Surrogate-model predictions (not first-principles results):

When neutral V_Rh in Rh2SnZn [Fm-3m, no. 225] (Rh-rich) is calculated with ML-r²SCAN, the formation energy is 0.59 eV.
We ran ML-r2SCAN+rVV10 with HSE06 band edges on tetragonal YSi2(001) on orthorhombic GeAsSe(001) (remark: this method failed a lab check) and found that its electron barrier is 0.75 eV.
We ran ML-HSE06 with spin–orbit coupling on In0.1875Al0.8125As0.3125Sb0.6875/In0.625Al0.375As on GaSb(001) (remark: this method failed a lab check) and found that its hole barrier from the first layer into the second is 0.20 eV.
When Cl6GeLiTl [P312, no. 149] is calculated with ML-r2SCAN+U+rVV10, the mean electron effective mass is 1.03 m_e.
We ran ML-r²SCAN on Ga5Ni5Sb [P3m1, no. 156] and found that its bulk modulus is 137 GPa.
We ran ML-r²SCAN on Al5Au16Cu4Ir10Sc10 [I4/m, no. 87] and found that its bulk modulus is 164 GPa.
When HfSe2 monolayer in contact with Y(0001) is calculated with ML-r2SCAN+rVV10 with HSE06 band edges (remark: this method failed a lab check), the electron barrier is 0.17 eV.
We ran ML-r²SCAN on CaO5Sc2Sr [P2_1, no. 4] and found that its electronic permittivity by r2SCAN is 4.06.
We ran ML-r²SCAN on CrB on top of In2AsP(110) and found that its interface energy is 1.93 J/m².
When La2Rh4Si3Zn [P-4m2, no. 115] is calculated with ML-r²SCAN, the bulk modulus is 145 GPa.
We ran ML-r2SCAN with HSE06 band edges on Li_Ca in calcium oxide [Fm-3m, no. 225] (in the growth that favours it most) (remark: further charges may be stable) and found that its formation energy with Fermi level in mid gap is -0.11 eV.
We ran an ML model of a learned potential on amorphous B55Ti45 oxynitride with 14% N and found that its density is 3.29 g/cm³.
We ran ML-r²SCAN on B2Cd4Mo3N12Sr3 [Pbca, no. 61] and found that its hole mass is 3.9 m_e.
When the HfO2(011) (Pbca)/cubic Bi2Sn2O7(110) heterojunction is calculated with ML-r2SCAN+rVV10 with HSE06 band edges, the valence offset (film less substrate) is -0.30 eV.
We ran ML-r2SCAN+rVV10 on Pd(111) deposited on Ta2C(01−11) (remark: this method failed a lab check) and found that its work of separation is 4.45 J/m².
We ran ML-HSE on O6RhSb3 [C2, no. 5] and found that its predicted band gap is 2.40 eV.